{"formula": "rhombohedral MgZnSe₂", "sg": "R3m", "case": "Se on the Zn site (Se(Zn))", "xc": "ML-r2SCAN+rVV10 with HSE06 band edges", "remark": "further charges may be stable", "transition level ε(+1/0) measured from the VBM [eV]": 0.74}
{"formula": "monoclinic C₉H₇NO₄Zn", "sg": "C2/c", "case": "substitutional Cl on the O site (Cl(O))", "xc": "ML-HSE06", "remark": "further charges may be stable", "transition level ε(+1/0) measured from the VBM [eV]": 2.96}
{"formula": "rhombohedral Ca₂Si₇O₁₆", "sg": "R3̄", "case": "Si-site vacancy (V(Si))", "xc": "ML-HSE06", "remark": "further charges may be stable", "transition level ε(+1/0) measured from the VBM [eV]": 1.46}
{"formula": "GaAlO3", "sg": "Pna21", "case": "Cl on O's site", "xc": "ML-r2SCAN with HSE06 band edges", "remark": "further charges may be stable", "transition level ε(+1/0) measured from the VBM [eV]": 5.23}
{"formula": "orthorhombic CaFeO₂(SeO₃)F", "sg": "Pbca", "case": "F on the O site (F(O))", "xc": "ML-DD-RSH-CAM", "remark": "further charges may be stable", "transition level ε(+1/0) measured from the VBM [eV]": 3.76}
{"formula": "monoclinic CdP₂O₆ (cadmium metaphosphate)", "sg": "C2/m", "case": "P-site vacancy (V(P))", "xc": "ML-r2SCAN with HSE06 band edges", "remark": "further charges may be stable", "transition level ε(+1/0) measured from the VBM [eV]": 1.66}
{"formula": "hexagonal BN (boron nitride)", "sg": "P6₃mc", "case": "N self-interstitial (Nᵢ)", "xc": "ML-DD-RSH-CAM", "remark": "further charges may be stable", "transition level ε(+1/0) measured from the VBM [eV]": 1.76}
{"formula": "tetragonal BaCuTeF", "sg": "P4/nmm", "case": "F-site vacancy (V(F))", "xc": "ML-DD-RSH-CAM", "remark": "further charges may be stable", "transition level ε(+1/0) measured from the VBM [eV]": 1.70}